Estimated by a model fitted to DFT

Ca2Sn (001) covered by rhombohedral Ga2O3 (01-12) | estimated r2SCAN+rVV10 | work of separation (WoS): 1.6 J/m^2
Ti3AlN (100) covered by ScAl3 (111) | estimated r2SCAN+rVV10 | work of separation (WoS): 2.5 J/m^2